Machine-learning estimates for possibly hypothetical materials (not first-principles results):

According to ML-PBEsol, rhombohedral Zr$_{6}$ZnN (space group R$\bar{3}$) has an electronic density of states at the Fermi level N(E$_{F}$) of 0.9 per eV per atom.
According to ML-r2SCAN and r2SCAN+rVV10, orthorhombic BaSc$_{2}$Te$_{4}$ (space group Pnma) has an index of refraction (n) of 3.1.